Values estimated by a neural network for real and hypothetical materials (not first-principles results).

With ML-r2SCAN on a learned potential's paths, we obtain for Hf migration by the vacancy mechanism in Fe3AuHf [Pm-3m] (path: the easiest) an activation barrier for hopping of 1.85 eV.
Calculations on Se vacancy hopping in MgSe [Fm-3m, No. 225] (ion charge: -2, path: the easiest) with ML-HSE06 on a learned potential's paths yield an activation barrier for hopping of 1.50 eV.
With ML-r2SCAN on a learned potential's paths, we obtain for N vacancy hopping in NaTa₃N₄ [P-3m1, No. 164] (path: the easiest) an activation barrier for hopping of 2.52 eV.
Calculations on Co migration by the vacancy mechanism in SiCo6Ge6 [P6/mmm] (path: the easiest) with ML-r2SCAN on a learned potential's paths yield an activation barrier for hopping of 1.75 eV.
Calculations on Al vacancy hopping in Al₆SbTe₃P₃ [P2/c, No. 13] (ion charge: 3, path: the easiest) with ML-r2SCAN+rVV10 on a learned potential's paths yield an activation barrier for hopping of 1.19 eV.
With ML-r2SCAN on a learned potential's paths, we obtain for Ba vacancy hopping in BaInBN [P-3m1, No. 164] (path: the easiest) an activation barrier for hopping of 1.00 eV.
Calculations on Niᵢ diffusion in Ni₇ZnAs₂ [I4/mmm, No. 139] (path: the easiest) with ML-r2SCAN on a learned potential's paths yield an activation barrier for hopping of 0.60 eV.
Calculations on Cl vacancy hopping in Na₄AgCl₆ [Cc, No. 9] (ion charge: -1, path: the easiest) with ML-r2SCAN+rVV10 on a learned potential's paths yield an activation barrier for hopping of 0.41 eV.
With ML-r2SCAN on a learned potential's paths, we obtain for Ge migration by the vacancy mechanism in CoGe7 [P-43m] (path: the easiest) an activation barrier for hopping of 0.38 eV.
Calculations on Al migration by the interstitial mechanism in AlPt [P4/mmm] (path: the easiest) with ML-r2SCAN on a learned potential's paths yield an activation barrier for hopping of 0.50 eV.
With ML-HSE06 on a learned potential's paths, we obtain for Baᵢ diffusion in BaMoO₄ [I4₁/a, No. 88] (ion charge: 2, path: the easiest) an activation barrier for hopping of 0.16 eV.
With ML-r2SCAN on a learned potential's paths, we obtain for Zn vacancy hopping in ZnInAlO₄ [R3m, No. 160] (ion charge: 2, path: the easiest) an activation barrier for hopping of 1.12 eV.
With ML-HSE06 on a learned potential's paths, we obtain for Csᵢ diffusion in CsSnSe₃ [P-1, No. 2] (ion charge: 2, path: the easiest) an activation barrier for hopping of 0.30 eV.
With ML-r2SCAN on a learned potential's paths, we obtain for In vacancy hopping in HfZnIn₂ [P4/mmm, No. 123] (path: the easiest) an activation barrier for hopping of 0.86 eV.
With ML-r2SCAN on a learned potential's paths, we obtain for Thᵢ diffusion in EuTh₃ [Pm-3m, No. 221] (path: the easiest) an activation barrier for hopping of 0.27 eV.
Calculations on Rh vacancy hopping in Ba₄RhO₆ [R-3c, No. 167] (ion charge: 3, path: the easiest) with ML-r2SCAN+rVV10 on a learned potential's paths yield an activation barrier for hopping of 2.24 eV.
Calculations on Asᵢ diffusion in Ba₂PaAs₃ [R-3c, No. 167] (ion charge: 2, path: the easiest) with ML-r2SCAN on a learned potential's paths yield an activation barrier for hopping of 0.65 eV.
With ML-HSE06 on a learned potential's paths, we obtain for F vacancy hopping in Fr₇Rb₂₈BaScF₄₀ [C2/m, No. 12] (ion charge: 1, path: the easiest) an activation barrier for hopping of 0.60 eV.
Calculations on F vacancy hopping in Cu₂(TaO₄)F [C2/c, No. 15] (ion charge: -1, path: the easiest) with ML-r2SCAN on a learned potential's paths yield an activation barrier for hopping of 0.51 eV.
Calculations on Zn vacancy hopping in ZnSb₂ [P4₃2₁2, No. 96] (path: the easiest) with ML-HSE06 on a learned potential's paths yield an activation barrier for hopping of 1.04 eV.
With ML-r2SCAN+rVV10 on a learned potential's paths, we obtain for Zn vacancy hopping in ordered ZnTe₀.₅S₀.₅ [P-4m2, No. 115] (ion charge: 2, path: the easiest) an activation barrier for hopping of 0.95 eV.
Calculations on F vacancy hopping in NiF₂ [P4₂/mnm, No. 136] (ion charge: -1, path: the easiest) with ML-r2SCAN on a learned potential's paths yield an activation barrier for hopping of 0.79 eV.
Calculations on O migration by the vacancy mechanism in Ba4Zr3TiO12 [I4mm] (charge: -2, path: the easiest) with ML-r2SCAN on a learned potential's paths yield an activation barrier for hopping of 0.72 eV.
Calculations on As migration by the vacancy mechanism in MgAs2Se4 [R-3m] (charge: 2, path: the easiest) with ML-r2SCAN on a learned potential's paths yield an activation barrier for hopping of 0.98 eV.
Calculations on Mg migration by the vacancy mechanism in Mg3Ti2Sn3O13 [R-3m] (charge: 2, path: the easiest) with ML-r2SCAN on a learned potential's paths yield an activation barrier for hopping of 1.52 eV.
With ML-r2SCAN on a learned potential's paths, we obtain for Teᵢ diffusion in Sc₂GaTe [Cmcm, No. 63] (path: the easiest) an activation barrier for hopping of 0.69 eV.
Calculations on O vacancy hopping in Si₃ZrO₈ [P1, No. 1] (ion charge: -2, path: the easiest) with ML-r2SCAN on a learned potential's paths yield an activation barrier for hopping of 0.92 eV.
With ML-r2SCAN on a learned potential's paths, we obtain for B migration by the vacancy mechanism in HoOs2B2 [Fddd] (path: the easiest) an activation barrier for hopping of 2.99 eV.
With ML-HSE06 on a learned potential's paths, we obtain for O vacancy hopping in BaNdYMo₄S₈O₈ [C2/c, No. 15] (ion charge: -2, path: the easiest) an activation barrier for hopping of 0.93 eV.
With ML-HSE06 on a learned potential's paths, we obtain for Li vacancy hopping in Li₂CdSnS₄ [I-42m, No. 121] (ion charge: 1, path: the easiest) an activation barrier for hopping of 0.84 eV.
With ML-r2SCAN on a learned potential's paths, we obtain for O migration by the vacancy mechanism in Sr3SiO6 [R-3] (charge: -2, path: the easiest) an activation barrier for hopping of 0.85 eV.
With ML-r2SCAN on a learned potential's paths, we obtain for O vacancy hopping in SrSnV₂WO₁₁ [Pc, No. 7] (ion charge: -2, path: the easiest) an activation barrier for hopping of 0.75 eV.